Crystal; Symmetry; Method; Predicted least direct gap slope with log volume [eV]
Ba3BiP; Pnma; ML-r2SCAN; -0.55
K2Zn3F8; C2/m; ML-r2SCAN; -1.87
LiGd2CuS4; Cmcm; ML-r2SCAN; 1.28
Ca(BO3)2; C2/c; ML-r²SCAN+rVV10; -0.65